Machine-learning estimates, not calculations

Q: What does ML-predicted r2SCAN give for migration of interstitial phosphorus in SiC in F-43m (3C, charge +1)?
A: The diffusion barrier is 1.86 eV.

Task: estimate the estimated r2SCAN result for the +1 state of F atom at an interstitial site in Al2O3 in C2/m (θ-phase).
Answer: migration barrier 1.39 eV

Q: What does ML-predicted r2SCAN give for N on O moving with a neighbouring V_O carrying total charge -1 in In2O3 in Ia-3 (bixbyite)?
A: The hopping barrier for long-range diffusion is 2.36 eV.

Q: What does ML-r2SCAN give for interstitial chlorine diffusion in ZrO2 in P42/nmc (tetragonal, charge +3)?
A: The kinetic barrier to long-range diffusion is 1.56 eV.